Machine-learning estimates, not calculations

* Gd<sub>2</sub>BiO<sub>2</sub>(101)/Ni<sub>3</sub>S<sub>2</sub>(21-31): ML-predicted r2SCAN+rVV10 separation work 1.3 J m⁻²
* Li(100)/FeAl<sub>6</sub>(100): ML-predicted r2SCAN+rVV10 separation work 1.8 J m⁻²